Estimates for ideal, clean interfaces

Within ML-predicted r2SCAN+rVV10, I41/amd Mo2N(001) on I-42d AgGaSe2(101) (remark: this method failed a lab check: work of separation) is found to have a work of separation of 1.76 J/m².